Estimates for ideal, clean interfaces

1. trigonal Sb2Te (0001)/rhombohedral Bi2Te2S (0001) interface: surrogate r2SCAN+rVV10 (remark: this method failed a lab check: work of separation) interfacial work of separation 0.36 J/m²
2. Fm-3m Rh(110) on I4/mmm Ca2ZnN2(001): surrogate r2SCAN+rVV10 (remark: this method failed a lab check: work of separation) interfacial work of separation 2.01 J/m²
3. face-centered cubic Ag (100)/orthorhombic SrZnO2 (100) interface: surrogate r2SCAN+rVV10 (remark: this method failed a lab check: work of separation) interfacial work of separation 0.7 J/m²
4. cubic ScPt3 (111)/hexagonal TaS2 (0001) interface: surrogate r2SCAN+rVV10 interfacial work of separation 2.15 J/m²